A fitted model's guesses for real and hypothetical materials:

ML-r2SCAN with HSE06's shift run on amorphous SiO2-Bi2O3-B2O3-Al2O3 (25.2 mol% Bi2O3, 11.9 mol% B2O3 and 11.1 mol% Al2O3, balance SiO2) (remark: a learned potential made the glass; this method failed a lab check) finished: estimated Tauc-plot optical bandgap = 4.27 eV
ML-r2SCAN with HSE06's shift run on amorphous Se55Ga23As19Sb3 (remark: a learned potential made the glass; this method failed a lab check) finished: estimated Tauc-plot optical bandgap = 1.47 eV
ML-r2SCAN with HSE06's shift run on amorphous Si64Al36 oxynitride with 6% N (remark: a learned potential made the glass; this method failed a lab check) finished: estimated Tauc-plot optical bandgap = 6.26 eV
ML-r2SCAN with HSE06's shift run on amorphous ZnO/Bi2O3-doped SnO2 (15.5 mol% ZnO and 3.1 mol% Bi2O3) (remark: a learned potential made the glass; this method failed a lab check) finished: estimated Tauc-plot optical bandgap = 2.30 eV
ML-r2SCAN with HSE06's shift run on amorphous HfO2-BaO-Al2O3 (23.3 mol% BaO and 5.8 mol% Al2O3, balance HfO2) (remark: a learned potential made the glass; this method failed a lab check) finished: estimated Tauc-plot optical bandgap = 5.54 eV
ML-r2SCAN with HSE06's shift run on amorphous BaO-Lu2O3-HfO2 (22.9 mol% HfO2 and 14.3 mol% Lu2O3, balance BaO) (remark: a learned potential made the glass; this method failed a lab check) finished: estimated Tauc-plot optical bandgap = 4.54 eV
ML-r2SCAN with HSE06's shift run on amorphous Ta2O5-ZrO2-TiO2 (32.9 mol% ZrO2 and 30.1 mol% TiO2, balance Ta2O5) (remark: a learned potential made the glass; this method failed a lab check) finished: estimated Tauc-plot optical bandgap = 4.42 eV
ML-r2SCAN with HSE06's shift run on amorphous HfO2-Nb2O5-Al2O3 (16.7 mol% Nb2O5 and 11.5 mol% Al2O3, balance HfO2) (remark: a learned potential made the glass; this method failed a lab check) finished: estimated Tauc-plot optical bandgap = 4.38 eV
ML-r2SCAN with HSE06's shift run on amorphous Zn67Si17Ti11Ga5 oxide (remark: a learned potential made the glass; this method failed a lab check) finished: estimated Tauc-plot optical bandgap = 3.58 eV
ML-r2SCAN with HSE06's shift run on amorphous HfO2-SiO2-Y2O3-La2O3 (33.5 mol% SiO2, 7.3 mol% Y2O3 and 4.5 mol% La2O3, balance HfO2) (remark: a learned potential made the glass; this method failed a lab check) finished: estimated Tauc-plot optical bandgap = 5.85 eV
ML-r2SCAN with HSE06's shift run on amorphous Te48S26Ag18Ge8 (remark: a learned potential made the glass; this method failed a lab check) finished: estimated Tauc-plot optical bandgap = 0.47 eV
ML-r2SCAN with HSE06's shift run on amorphous ZrO2/HfO2-doped SrO (16 mol% ZrO2 and 7 mol% HfO2) (remark: a learned potential made the glass; this method failed a lab check) finished: estimated Tauc-plot optical bandgap = 4.49 eV
ML-r2SCAN with HSE06's shift run on amorphous ZnO-WO3-GeO2 (27 mol% WO3 and 24 mol% GeO2, balance ZnO) (remark: a learned potential made the glass; this method failed a lab check) finished: estimated Tauc-plot optical bandgap = 4.18 eV
ML-r2SCAN with HSE06's shift run on amorphous HfO2-SiO2-Lu2O3-Al2O3 (35.3 mol% SiO2, 8.8 mol% Lu2O3 and 8.8 mol% Al2O3, balance HfO2) (remark: a learned potential made the glass; this method failed a lab check) finished: estimated Tauc-plot optical bandgap = 5.88 eV
ML-r2SCAN with HSE06's shift run on amorphous Al36Si29Nb22La13 oxide (remark: a learned potential made the glass; this method failed a lab check) finished: estimated Tauc-plot optical bandgap = 4.72 eV
ML-r2SCAN with HSE06's shift run on amorphous Se43S31Ge26 (remark: a learned potential made the glass; this method failed a lab check) finished: estimated Tauc-plot optical bandgap = 1.95 eV